crystal	symmetry	theory	ε<sub>2</sub> at 1.5 eV excluding the intraband (Drude) term
Ca5ScSiNiAg6	P-3	ML-r2SCAN meta-GGA	18
Ta2Nb3Mo2	R-3m	ML-r2SCAN meta-GGA	23
monoclinic Hf-Pt-Ru compound Hf<sub>2</sub>Pt<sub>3</sub>Ru<sub>2</sub>	C2/m	ML-r2SCAN meta-GGA	32
Al2Cd3InNi10Se6	R-3m	ML-r2SCAN meta-GGA	17
rhombohedral Ba<sub>3</sub>Ni<sub>6</sub>Sn<sub>2</sub>Ge<sub>4</sub>Au	R3m	ML-r2SCAN meta-GGA	17
hexagonal strontium nickel germanide SrNi<sub>6</sub>Ge<sub>6</sub>	P6/mmm	ML-r2SCAN meta-GGA	25
Ag5As4	I4/mmm	ML-r2SCAN meta-GGA	22
S2 Sb1 Si1 Y4	P2/m, no. 10	ML-r2SCAN+rVV10	9
tetragonal SrB<sub>2</sub>P	P4<sub>2</sub>/mbc	ML-r2SCAN meta-GGA	7
HfPd6Al	P4/mmm	ML-r2SCAN meta-GGA	25
orthorhombic Zr-W-Al compound Zr<sub>6</sub>W<sub>5</sub>Al	Immm	ML-r2SCAN meta-GGA	28
cubic Y-Mg-Zn-Cu compound Y<sub>6</sub>Mg<sub>2</sub>Zn<sub>2</sub>Cu<sub>3</sub>	F-43m	ML-r2SCAN meta-GGA	18
Li3La2Be13AgPd4	Cmmm	ML-r2SCAN meta-GGA	20
monoclinic plutonium hafnium sulfide PuHfS	Pm	ML-r2SCAN meta-GGA	23
monoclinic Sc-V compound Sc<sub>2</sub>V	C2/m	ML-r2SCAN meta-GGA	23
tetragonal La-In-Al compound LaIn<sub>2</sub>Al<sub>4</sub>	I4/mmm	ML-r2SCAN meta-GGA	42